{"compound": "InAl2As3", "space_group": "Cc", "system": "Ge-on-In substitution (Ge_In), in the growth environment that most promotes this defect", "method": "ML-r²SCAN+rVV10 with HSE06 band edges", "remark": "further charges may be stable", "formation energy ΔEf with the Fermi level at the center of the bandgap [eV]": 0.50}
{"compound": "bismuth trisulfide (Bi2S3)", "space_group": "P-1", "system": "Mg-on-Bi substitution (Mg_Bi), in the growth environment that most promotes this defect", "method": "ML-r²SCAN+rVV10 with HSE06 band edges", "remark": "further charges may be stable", "formation energy ΔEf with the Fermi level at the center of the bandgap [eV]": 0.89}
{"compound": "Cs8TeSe3", "space_group": "Pm-3m", "system": "interstitial H", "method": "an ML model of the study of a defect (r²SCAN+rVV10, against HSE06's band edges)", "remark": "further charges may be stable", "defect formation energy E_f (EF at midgap, most favorable chemical potentials) [eV]": 1.23}
{"compound": "Ag2Ga2Se3Te", "space_group": "C2", "system": "B-on-Ga substitution (B_Ga)", "method": "an ML model of the study of a defect (r²SCAN, against HSE06's band edges)", "remark": "further charges may be stable", "defect formation energy E_f (EF at midgap, most favorable chemical potentials) [eV]": 0.75}
{"compound": "Mg5ZnO6", "space_group": "C2/m", "system": "Al-on-Mg substitution (Al_Mg), in the growth environment that most promotes this defect", "method": "ML-r²SCAN with HSE06 band edges", "remark": "further charges may be stable", "formation energy ΔEf with the Fermi level at the center of the bandgap [eV]": 0.19}
{"compound": "AsS2", "space_group": "C2", "system": "H in an interstitial position (H_i), in the growth environment that most promotes this defect", "method": "ML-r²SCAN+rVV10 with HSE06 band edges", "remark": "further charges may be stable", "formation energy ΔEf with the Fermi level at the center of the bandgap [eV]": 1.33}
{"compound": "YAgO2", "space_group": "P63/mmc", "system": "Y self-interstitial (Y_i)", "method": "an ML model of the study of a defect (r²SCAN, against HSE06's band edges)", "remark": "further charges may be stable", "defect formation energy E_f (EF at midgap, most favorable chemical potentials) [eV]": 6.45}
{"compound": "CaZr2TeO8", "space_group": "Cmmm", "system": "Tl-on-Ca substitution (Tl_Ca), in the growth environment that most promotes this defect", "method": "ML-r²SCAN with HSE06 band edges", "remark": "further charges may be stable", "formation energy ΔEf with the Fermi level at the center of the bandgap [eV]": 0.01}
{"compound": "La3NiFeS7", "space_group": "P63", "system": "F-on-S substitution (F_S), in the growth environment that most promotes this defect", "method": "ML-r²SCAN+rVV10 with HSE06 band edges", "remark": "further charges may be stable", "formation energy ΔEf with the Fermi level at the center of the bandgap [eV]": 0.97}
{"compound": "TiSn7O16", "space_group": "Immm", "system": "Mo-on-Sn substitution (Mo_Sn)", "method": "an ML model of the study of a defect (r²SCAN, against HSE06's band edges)", "remark": "further charges may be stable", "defect formation energy E_f (EF at midgap, most favorable chemical potentials) [eV]": -0.83}
{"compound": "Cu2BiO2(AsO4)", "space_group": "Cmc21", "system": "As vacancy, in the growth that favours it most", "method": "ML-r²SCAN with HSE06 band edges", "remark": "further charges may be stable", "formation energy ΔEf with the Fermi level at the center of the bandgap [eV]": 4.76}
{"compound": "Ag2CdGeSe4", "space_group": "I-42m", "system": "Al-on-Ge substitution (Al_Ge), in the growth environment that most promotes this defect", "method": "ML-r²SCAN+rVV10 with HSE06 band edges", "remark": "further charges may be stable", "formation energy ΔEf with the Fermi level at the center of the bandgap [eV]": 0.42}
{"compound": "K4P3S", "space_group": "C222", "system": "As-on-P substitution (As_P), in the growth environment that most promotes this defect", "method": "ML-r²SCAN with HSE06 band edges", "remark": "further charges may be stable", "formation energy ΔEf with the Fermi level at the center of the bandgap [eV]": -0.04}
{"compound": "BaNd2PtO5", "space_group": "P4/mbm", "system": "Cr-on-Pt substitution (Cr_Pt), in the growth environment that most promotes this defect", "method": "ML-r²SCAN with HSE06 band edges", "remark": "further charges may be stable", "formation energy ΔEf with the Fermi level at the center of the bandgap [eV]": 2.85}
{"compound": "CaMoO4", "space_group": "I41/a", "system": "Br on O's site, in the growth that favours it most", "method": "ML-r²SCAN with HSE06 band edges", "remark": "further charges may be stable", "formation energy ΔEf with the Fermi level at the center of the bandgap [eV]": 1.43}
{"compound": "BaNa6Al2Zn2P6", "space_group": "P-3m1", "system": "P on the Ba site (P_Ba), in the growth environment that most promotes this defect", "method": "ML-r²SCAN+rVV10 with HSE06 band edges", "remark": "further charges may be stable", "formation energy ΔEf with the Fermi level at the center of the bandgap [eV]": 1.94}
{"compound": "AgMg2InSe4", "space_group": "Cm", "system": "Br-on-Se substitution (Br_Se)", "method": "an ML model of the study of a defect (r²SCAN+rVV10, against HSE06's band edges)", "remark": "further charges may be stable", "defect formation energy E_f (EF at midgap, most favorable chemical potentials) [eV]": 0.52}
{"compound": "MgSe", "space_group": "Fm-3m", "system": "Al on Mg's site, in the growth that favours it most", "method": "ML-r²SCAN with HSE06 band edges", "remark": "further charges may be stable", "formation energy ΔEf with the Fermi level at the center of the bandgap [eV]": 0.16}
{"compound": "yttrium orthoborate (YBO3)", "space_group": "P2/c", "system": "Mg-on-B substitution (Mg_B)", "method": "an ML model of the study of a defect (r²SCAN, against HSE06's band edges)", "remark": "further charges may be stable", "defect formation energy E_f (EF at midgap, most favorable chemical potentials) [eV]": 0.52}
{"compound": "Ag2SbAsP2O10", "space_group": "P21", "system": "P on the As site (P_As), in the growth environment that most promotes this defect", "method": "ML-r²SCAN with HSE06 band edges", "remark": "further charges may be stable", "formation energy ΔEf with the Fermi level at the center of the bandgap [eV]": 0.35}
{"compound": "C6H9N7O3", "space_group": "P-1", "system": "W-on-C substitution (W_C)", "method": "an ML model of the study of a defect (r²SCAN, against HSE06's band edges)", "remark": "further charges may be stable", "defect formation energy E_f (EF at midgap, most favorable chemical potentials) [eV]": 4.72}
{"compound": "AgHg2InS4", "space_group": "I-42m", "system": "Mg-on-In substitution (Mg_In), in the growth environment that most promotes this defect", "method": "ML-r²SCAN with HSE06 band edges", "remark": "further charges may be stable", "formation energy ΔEf with the Fermi level at the center of the bandgap [eV]": 0.69}
{"compound": "Bi2MoO6", "space_group": "Aea2", "system": "K in an interstitial position (K_i)", "method": "an ML model of the study of a defect (r²SCAN, against HSE06's band edges)", "remark": "further charges may be stable", "defect formation energy E_f (EF at midgap, most favorable chemical potentials) [eV]": 2.53}
{"compound": "HgZnS2", "space_group": "Pmn21", "system": "Al on Zn's site, in the growth that favours it most", "method": "ML-r²SCAN with HSE06 band edges", "remark": "further charges may be stable", "formation energy ΔEf with the Fermi level at the center of the bandgap [eV]": -0.21}